These calculated values have been blurred a little, so none is exact.

As for substitutional B on Si site 3 of plane 3, with 4 Si nearest neighbors, in sample 1 of an amorphous Ni0.50Si0.50 contact to Si, the electron SBH shift with approximate r²SCAN (VASP, relaxed) comes out at about 0.32 eV.
The approximate PBE0 number for the binding energy (energy cost of separating the pair) for (Si(Hf)-Y(Hf)) (q = 0) formed from Si(Hf) (q = +1) + Y(Hf) (q = -1) of the Si(Hf)-Y(Hf) complex in HfSiO4 (#141) is about 0.9 eV.
With the approximate r²SCAN with HSE06 band edges functional, the n-type barrier height for erbium monosilicide on silicon (111), with interfacial H (remark: this method failed its lab check; 4f levels left out) works out to about 0.04 eV.
For reference, the approximate HSE06 hybrid DFT metastable acceptor level (0/-1) below Ec for Si vacancy in alpha-quartz SiO2 (P3221) is about 3.1 eV.
For a system consisting of iron on InAlAs2 (001) (remark: this method failed a lab check: a barrier's change between two contacts on one III–V crystal; this method failed a lab check: a barrier's change between two nitrides or other such compounds on Si or Ge), the approximate r²SCAN with HSE06 band edges p-type barrier height is about 0.58 eV.
The approximate HSE06 hybrid DFT result for the metastable acceptor level (0/-1) below Ec of the Va(Sn)-H(i) complex in rutile SnO2 (#136) (remark: the host may rearrange around v_Sn–H_i(0); v_Sn–H_i can rearrange into a lower defect) is about 0.42 eV.
Note on a vertical tungsten sulfoselenide/tungsten disulfide heterostructure of monolayers: conduction-band offset (WSeS minus WS2) with approximate r²SCAN+rVV10 with HSE06 band edges is about -0.37 eV.
The relative energy of the most stable configuration found at 3.61 Å separation (q = +3, closest pair set to zero) obtained with approximate r2SCAN meta-GGA for the C(Si)-Cl(C) complex in 4H-SiC (#186) (remark: C_Si–Cl_C can rearrange into a lower defect) is 1.76 eV.
For CoZr on amorphous SiO2 (remark: a learned potential made the glass), the unrelaxed work of separation at the approximate r2SCAN meta-GGA level of theory is about 2.2 J m-2.
The approximate r2SCAN meta-GGA number for the relative energy of the most stable configuration found at 4.0 Å separation (q = -1, closest pair set to zero) of N on O's site next to Si on Hf's site in HfO2 (Pca21) is about 0.35 eV.
Going by approximate dielectric-dependent hybrid with spin–orbit coupling, the conduction-band offset (PbHf0.25Ge0.75O3 minus Ba0.5Sr0.5TiO3) for the Ba0.5Sr0.5TiO3–PbHf0.25Ge0.75O3 heterointerface, (001) orientation, at the in-plane lattice constant of KSbO3 (remark: this method failed a lab check: barrier for electrons) should be about 0.29 eV.
